Approximate values from a learned model for known or invented materials.

ML-r2SCAN meta-GGA run on SnTi on amorphous HfO2 with 4.5 O/nm² between them (remark: a learned potential made the glass; this method failed a lab check) finished: effective work function = 3.93 eV
ML-r2SCAN meta-GGA run on tetragonal In₅Rh₄Ru (P4/mmm) finished: estimated band gap = 0.00 eV